Properties predicted by machine learning for possibly hypothetical materials (not first-principles results).

With ML-HSE06 + SOC, we obtain for the Al0.5625Ga0.4375As0.25Sb0.75/InxGa1−xSb (x = 0.5) heterojunction on a (001) GaSb substrate an estimated band gap of the first layer of 1.1 eV.

With ML-HSE06 + SOC, we obtain for the Al0.1875Ga0.8125As0.0625Sb0.9375/Hg0.5Mg0.5Se0.625Te0.375 heterojunction on a (001) CdS0.4375Te0.5625 substrate an estimated band gap of the first layer of 0.6 eV.

Calculations on the InAs/Al0.5625Ga0.4375As0.3125Sb0.6875 heterojunction on a (001) InP0.9375Sb0.0625 substrate with ML-HSE06 + SOC yield an estimated band gap of the first layer of 0.32 eV.

Calculations on the Si1−xGex (x = 0.25)/Si1−xGex (x = 0.28125) heterojunction on a (001) Si0.5Ge0.5 substrate with ML-HSE06 + SOC yield an estimated band gap of the first layer of 0.9 eV.

Calculations on the In0.375Ga0.625As0.8125P0.1875/AlxGa1−xAs (x = 0.5625) heterojunction on a (001) AlAs0.625P0.375 substrate with ML-HSE06 + SOC yield an estimated band gap of the first layer of 1.1 eV.

With ML-HSE06 + SOC, we obtain for the Cd0.8125Mg0.1875S0.75Se0.25/InAs1−xPx (x = 0.375) heterojunction on a (001) InP substrate an estimated band gap of the first layer of 2.2 eV.

With ML-HSE06 + SOC, we obtain for the GaAs/In0.875Ga0.125As0.5P0.5 heterojunction on a (110) Ge substrate an estimated band gap of the first layer of 1.3 eV.

With ML-HSE06 + SOC, we obtain for In0.375Ga0.625As0.625P0.375/In0.25Al0.125Ga0.625As on InP0.875Sb0.125(001) an estimated band gap of the first layer of 0.7 eV.